Machine-learning estimates, not calculations

According to ML-DFT-r2SCAN, Mo migration by the interstitial mechanism in GeO2 (P42/mnm) (rutile, charge +1) has a migration barrier of 1.48 eV.
According to ML-predicted DFT-HSE06, Be on Ti's site next to Cu on Ti's site in anatase TiO2 (I41/amd) (remark: shallow levels aren't counted) has an acceptor ionization energy (0/-1) of 1.05 eV.
According to ML-DFT-r2SCAN, diffusion of interstitial Re in α-quartz silicon dioxide (q = +1) has a migration barrier of 1.43 eV.
According to ML-DFT-HSE06, a defect pair of Ag at a substitutional site and C at a substitutional site (Ag$_{\mathrm{Si}}$–C$_{\mathrm{Si}}$) in Si (silicon) has a pairing energy (> 0 is attractive) for neutral pair from neutral constituents of 0.77 eV.
According to ML-predicted DFT-HSE06, Ti on Si's site next to interstitial vanadium (V, which isn't a vacancy) in β-Si3N4 (P63/m) has a pairing energy (> 0 is attractive) for (Ti$_{\mathrm{Si}}$-vanadium$_{\mathrm{i}}$)$^{-2}$ from Ti$_{\mathrm{Si}}^{-1}$ + vanadium$_{\mathrm{i}}^{-1}$ of 0.83 eV.
At the surrogate DFT-HSE06 level, Co migration by the interstitial mechanism in Cu2O (Pn-3m) (cuprite, charge 0) shows a migration barrier of 0.5 eV.
According to ML-estimated DFT-HSE06, diffusion of interstitial As in 3C-silicon carbide (q = 0) has a migration barrier of 1.85 eV.
According to ML-DFT-HSE06, a defect pair of a Ta substitutional on Al and a Cu interstitial defect (Ta$_{\mathrm{Al}}$–Cu$_{\mathrm{i}}$) in α-aluminum oxide has a pairing energy (> 0 is attractive) for (Ta$_{\mathrm{Al}}$-Cu$_{\mathrm{i}}$)$^{-1}$ from Ta$_{\mathrm{Al}}^{0}$ + Cu$_{\mathrm{i}}^{-1}$ of 2.12 eV.